CaInPd17 [R3m]
functional: ML-DFT-r2SCAN
interband ε2 (3 eV): 10.5

Ca3YGa2Rh6C8 [P4mm]
functional: ML-DFT-r2SCAN
states at the Fermi level: 0.282 per eV per atom

rhombohedral Tb₄HgS₂ [R3̄m, rhombohedral]
functional: ML-DFT-r2SCAN
cohesive energy: 4.79 eV/atom

monoclinic SrMn₃S₄ [P2/c, monoclinic], antisite S on the Sr sublattice (S_{Sr})
functional: ML-DFT-HSE06
remark: further charges may be stable
transition level below conduction band (+1/0): 2.52 eV

Mg8Nb18Ni3 [P4/mmm]
functional: ML-DFT-r2SCAN
permittivity at 633 nm (ε1): -6.4

monoclinic Ag₄ZnSi₂S₇ [Cc, monoclinic]
functional: ML-DFT-r2SCAN
highest polar longitudinal frequency: 571 cm-1

Ca2Al2O7 [Fd-3m]
functional: ML-DFT-HSE06
refractive index: 1.84

orthorhombic CaYZn₄ [Immm, orthorhombic]
functional: ML-DFT-r2SCAN
colour CIELAB (L*): 84.3

Re(0001) deposited on PtCoO₂(011̄2)
functional: ML-r2SCAN+rVV10
remark: this method failed a lab check
work of adhesion (at most twice the metal's surface energy): 3.02 J/m²

rhombohedral K₂Be₅Sb₃As₅Se₆ [R3̄, rhombohedral]
functional: ML-r2SCAN+rVV10 shifted to the HSE06 gap
birefringence at long wavelengths: 0.248

Li10Zn3Cd2Sn5S20 [C2]
functional: ML-r2SCAN+SOC
r2SCAN gap with the coupling: 2.45 eV

orthorhombic Rb₃TaO₄ [Pnma, orthorhombic]
functional: ML-DFT-HSE06
predicted band gap with spin-orbit coupling: 5.21 eV

rhombohedral La₃NiPd₂Rh₆ [R3̄m, rhombohedral]
functional: ML-DFT-r2SCAN
width of hyperbolic range: 0.000 eV

ZnZr3N4 [I4/mmm]
functional: ML-DFT-r2SCAN
Poisson ratio: 0.243

orthorhombic CaAuSn₃ [Cmmm, orthorhombic]
functional: ML-DFT-r2SCAN
permittivity at 633 nm (ε2): 23.5

monoclinic Bi₄Te₃O₃ [Cm, monoclinic]
functional: ML-r2SCAN+rVV10
widest phonon gap: 48 cm-1

rhombohedral SrZr₄(PO₄)₆ [R3̄, rhombohedral], at T = 300 K
functional: ML-DFT-r2SCAN
median speed (heat carriers): 2.02 km/s

BeO(101̄0) with a cubic ZnS(100) overlayer, lattice match 3
functional: ML-r2SCAN+rVV10 with HSE06 band edges
conduction offset (film less substrate): -3.59 eV

tetragonal Ba₂La₅Nb₂Bi [P4/mbm, tetragonal]
functional: ML-DFT-r2SCAN
permittivity at 633 nm (ε2): 20.0

Ca6PdZr5 [Cmmm]
functional: ML-DFT-r2SCAN
interband ε2 (5 eV): 3.76

orthorhombic BaGa₂Se₄ [Cccm, orthorhombic]
functional: ML-r2SCAN+rVV10
predicted least direct gap slope with log volume: 0.63 eV

tetragonal UPt₃B [P4mm, tetragonal]
functional: ML-DFT-r2SCAN
reflectance (450 nm): 52.9 %

rhombohedral Nb₂Co₄Al [R3̄m, rhombohedral]
functional: ML-DFT-r2SCAN
cohesive energy: 5.20 eV/atom

orthorhombic MoPd₄Pt₃ [Pmmn, orthorhombic]
functional: ML-DFT-r2SCAN
elastic constant (C44): 92.1 GPa